Within ML-r2SCAN, Rh3Ni10Zr5Mg2 in P4/mmm, no. 123 is found to have an elastic constant (C44) of 81 GPa.
W2CoNi6 in C2/m was studied in ML-r2SCAN, where its permittivity at 633 nm (ε2) equals 36.
Within ML-HSE06+D3, Hg2InCo2SbTe8 in C2/m is found to have a predicted least direct gap of 0.8 eV.
IrBi2SrO7 in Fmm2, no. 42 was studied in ML-r2SCAN, where its resistivity times mean free path equals 114 ×10⁻¹⁶ Ω m².
Sn8CuHg27S36 in Pm, no. 6 was studied in ML-r²SCAN+rVV10, where its Young's modulus equals 36 GPa.
Ta2RhSc2 in P4/mbm, no. 127 was studied in ML-r2SCAN, where its interband ε2 (3 eV) equals 15.
O2SbF6 in P-1, no. 2 was studied in ML-HSE06, where its reflectance below the gap equals 0.042.
Within ML-PBEsol, TcNb2B2 in P4/mbm, no. 127 is found to have a states at Fermi level of 0.41 per eV per atom.
LiRhO2 (10-14) grown on hexagonal BN (0001) was studied in ML-r²SCAN+rVV10, where its interface dipole equals 0.5 eV.
Au (100) grown on AlTi4N3 (0001) was studied in ML-r²SCAN+rVV10, where its shortest distance across equals 2.6 Å.
Within ML-r²SCAN+rVV10, Sn5SbTe4 in I4/m, no. 87 is found to have a states at Fermi level of 0.38 per eV per atom.
Within ML-r²SCAN+rVV10 shifted to the HSE06 gap, C10H2Ag4O8 in P21/c, no. 14 is found to have a direct absorption at 589 nm of 0 per μm.
Within ML-r2SCAN, Sn4AgIr3La2 in P-4m2, no. 115 is found to have a colour CIELAB (L*) of 72.
RbK5I6 in C2/m, no. 12 was studied in ML-r²SCAN+rVV10 shifted to the HSE06 gap, where its Abbe number equals 28.
N-Sb-H glass (32 at.% Sb and 18 at.% H, balance N, 2.855 g/cm3) was studied in ML-r²SCAN+rVV10 (remark: a learned potential made the glass), where its mean bond length equals 2.00 Å.
Mg3ClAg3 in P-43m, no. 215 was studied in ML-r2SCAN, where its interband ε2 (2 eV) equals 13.
CrPaGe2O8 in I-4m2 (at 300 K) was studied in ML-r²SCAN+U, where its median free path (heat carriers) equals 37 nm.
ZnYO4 in Cmmm, no. 65 was studied in ML-r2SCAN, where its width of hyperbolic range equals 0.36 eV.
Cu3GaSrBaS6 in P-1, no. 2 was studied in ML-r²SCAN+rVV10, where its mean phonon frequency equals 178 cm-1.
Within ML-r2SCAN, YNbO4 in C2/m is found to have a r2SCAN gap without the coupling of 3.9 eV.
P on Si's site in BaMg3SiN4 in I41/a (in the growth that favours it most) was studied in ML-r²SCAN with HSE06 band edges (remark: further charges may be stable), where its formation energy with Fermi level at valence band top (charge +1) equals -2.1 eV.
Within ML-r2SCAN, AgPd6Rh in C2/m, no. 12 is found to have a reflectance (dip in reflectance) of 62 %.
Within ML-r²SCAN+U, MgZnNi5OF12 in P1 is found to have a mean sound speed of 3.3 km/s.
Within ML-r2SCAN, CuFe3InZn3La4Ge8 in Pmmn, no. 59 is found to have an interband ε2 (0.5 eV) of 48.